La3Ga13O24 (C2) / ML-DFT-r2SCAN / shear wave velocity 3.28 km/s